{"formula": "tetragonal Co2B (110) deposited on orthorhombic LaGaO3 (100)", "xc": "ML-r2SCAN+rVV10 with HSE06 band edges", "remark": "this method failed a lab check", "ΦBn [eV]": 2.07}
{"formula": "P63/mmc Dy(0001) on P42/m La2Pd2O5(110)", "xc": "ML-r2SCAN+rVV10 with HSE06 band edges", "remark": "this method failed a lab check; 4f levels left out", "ΦBn [eV]": 0.70}
{"formula": "cubic Ir (100) deposited on trigonal Si3N4 (10-10)", "xc": "ML-r2SCAN+rVV10 with HSE06 band edges", "remark": "this method failed a lab check", "ΦBn [eV]": 4.31}
{"formula": "hexagonal TaB2 (0001) deposited on perovskite YScO3 (001)", "xc": "ML-r2SCAN+rVV10 with HSE06 band edges", "remark": "this method failed a lab check", "ΦBn [eV]": 2.14}
{"formula": "I4/mmm NbGa3(001) on Pna21 CdP2(010)", "xc": "ML-r2SCAN+rVV10 with HSE06 band edges", "remark": "this method failed a lab check", "ΦBn [eV]": 1.17}
{"formula": "tetragonal Mo3B2 (201) deposited on tetragonal AlInAs2 (001) [zincblende (100)]", "xc": "ML-r2SCAN+rVV10 with HSE06 band edges", "remark": "this method failed a lab check", "ΦBn [eV]": 0.64}
{"formula": "cubic Mo3Ge (100) deposited on chalcopyrite MgGeAs2 (001)", "xc": "ML-r2SCAN+rVV10 with HSE06 band edges", "remark": "this method failed a lab check", "ΦBn [eV]": 0.95}
{"formula": "tetragonal ZrSiS (001) deposited on cubic ZrO2 (111)", "xc": "ML-r2SCAN+rVV10 with HSE06 band edges", "remark": "this method failed a lab check", "ΦBn [eV]": 1.61}